Formula	Space group	System	Method	Remark	Result
cubic GaRh3TaTl3	Pm-3m, #221	Rh and Tl on each other's sites, charge: 0	ML-r2SCAN	-	E_f (close antisite pair) 1.91 eV
ScRhAl	Pnma	-	ML-r2SCAN	-	G-modulus 33.7 GPa
single-layer PtTe2/Re(10-10)	-	-	ML-r2SCAN+rVV10 with HSE06 band edges	this method failed a lab check	n-type Schottky barrier 1.15 eV
orthorhombic MnPtRhTa	Pmmm, #47	-	ML-r2SCAN	-	G-modulus 109 GPa
tetragonal lutetium digermanate	I-42d, #122	lutetium-site magnesium	an ML model of the study of a defect (r2SCAN, against HSE06's band edges, with one trapped carrier's self-interaction removed)	further charges may be stable	E_f(defect) at EF = (EV + EC)/2 for the most favorable chemical potentials 0.69 eV
monoclinic O8Rb2W	P21/c, #14	-	ML-r2SCAN	-	hole effective mass mp* 25.5 m₀
tetragonal Be2CdHgSe4	I-4, #82	-	ML-r2SCAN+rVV10	-	hole effective mass mp* 0.71 m₀
orthorhombic Fe10LaY (001) surface	Pmmm, #47	-	an ML model of the study of adsorption in HSE06 (starting from r2SCAN's structures)	-	DFT-HSE06 adsorption energy of atomic sulfur -3.30 eV
MgZnS2	Pnma	-	ML-r2SCAN+rVV10	-	average electron effective mass 0.28 m₀
tetragonal Rh2SiSrZn	P4/nmm, #129	-	ML-r2SCAN	-	E_f -0.78 eV atom⁻¹
C7H13NO8	P21	at 300 K	ML-r2SCAN	-	lattice thermal conductivity without isotope scattering 1.36 W m-1 K-1
monoclinic AsAuPd4	C2/c, #15	-	ML-r2SCAN	-	intraband plasma frequency 4.13 eV
triclinic ClFGaO3P	P1, #1	-	ML-r2SCAN+rVV10	without LO-TO splitting	ω_max(Γ) 1165 cm^-1
orthorhombic dicesium chromate (101) surface	Pnma, #62	from the bulk band edges	ML-r2SCAN	-	VBM depth below vacuum 6.10 eV
triclinic BaCrSn2Y8	P-1, #2	-	ML-r2SCAN+U+rVV10	-	G-modulus 25.5 GPa
triclinic AcAsMg3Sb6	P-1, #2	-	ML-r2SCAN	-	hole effective mass mp* 0.54 m₀